Machine-learning estimates, not calculations

[surrogate r2SCAN+rVV10] rhombohedral Pt₂Te₃(0001)/rhombohedral B₆As(0001) interface (remark: this method failed a lab check: work of separation): ideal work of separation (W_sep) = 1.26 J/m²
[surrogate r2SCAN+rVV10] Im-3m Ta(110) on I4/mcm CuAl2(110): ideal work of separation (W_sep) = 4 J/m²